A fitted model's guesses:

## LiIn4AlS8 [F-43m, cubic]
ML-DFT-r2SCAN results
shear elastic modulus: 28.2 GPa

## InFe2CuSe4S2 [P2_1, monoclinic]
ML-DFT-r2SCAN results
shear elastic modulus: 24.3 GPa

## Ba4PbZr2PoO12 [R3]
ML-DFT-r2SCAN results
shear elastic modulus: 60 GPa

## La2ReSi2 [Immm, orthorhombic]
ML-DFT-r2SCAN results
shear elastic modulus: 48.7 GPa

## Re3Ga3As4 [R-3, rhombohedral]
ML-DFT-r2SCAN results
shear elastic modulus: 85 GPa

## Ga2Te5 [I4/m]
ML-DFT-r2SCAN results
shear elastic modulus: 17.8 GPa

## LaCu5H7 [P6_3mc, hexagonal]
ML-DFT-r2SCAN results
shear elastic modulus: 31.3 GPa

## Ir4Sn3Sb6Se3 [R-3, rhombohedral]
ML-r²SCAN+rVV10 results
shear elastic modulus: 65 GPa

## U5PdAu4 [P4/mmm, tetragonal]
ML-DFT-r2SCAN results
shear elastic modulus: 29.5 GPa

## K2Pt(CN)4 [Imma]
ML-DFT-r2SCAN results
shear elastic modulus: 6.4 GPa

## AsScPt2 [R-3m]
ML-r²SCAN+rVV10 results
shear elastic modulus: 43.6 GPa

## Bi4FeAl3O12 [R3c, rhombohedral]
ML-r²SCAN+U results
shear elastic modulus: 67 GPa